Estimates from a network trained on simulations for real and hypothetical materials.

* La15RuO16Se4S8 (Pmm2): ML-r²SCAN shear modulus 33.4 GPa
* Sr2YZnCr2O7 (Ima2): ML-r²SCAN+U shear modulus 72 GPa
* Y2Ni3PdGe4 (P-3m1): ML-r²SCAN shear modulus 49.0 GPa
* Li4FeRh5O11 (P63/mmc): ML-r²SCAN+U shear modulus 61 GPa
* Y5Ir2Ge4 (Pbam): ML-r²SCAN shear modulus 54 GPa
* Ca6In3Bi6Pd17 (I4/mmm): ML-r²SCAN shear modulus 25.5 GPa
* Zn21As7SeS28Cl9 (Cmc21): ML-r²SCAN shear modulus 16.8 GPa
* AlTlSI4 (P212121): ML-r²SCAN shear modulus 3.60 GPa